BaF₂ (111)/NaHoS₂ (101̄4) heterojunction; ML-r²SCAN+rVV10 with HSE06 band edges (remark: 4f levels left out); VBO (BaF₂ − NaHoS₂): -4.45 eV
C2/c BiVO4(11-1) on R-3m Bi2Se3(0001); ML-r²SCAN+rVV10 with HSE06 band edges; VBO (BiVO₄ − Bi₂Se₃): -0.65 eV
AlInN₂ (110) [wurtzite (10-10)]/6H SiC (0001)B heterojunction; ML-r²SCAN+rVV10 with HSE06 band edges; VBO (AlInN₂ − SiC): -0.97 eV
NaErS₂ (0001)/MgF₂ (110) heterojunction; ML-r²SCAN+rVV10 with HSE06 band edges (remark: 4f levels left out); VBO (NaErS₂ − MgF₂): 6.81 eV